Machine-learning estimates, not calculations

* rhombohedral Cs₂O(0001) on tetragonal AgYTe₂(101): surrogate r2SCAN+rVV10 separation work 0.3 J/m^2
* cubic antiperovskite Na₃OCl(110) on yellow TlI(001): surrogate r2SCAN+rVV10 separation work 0.7 J/m^2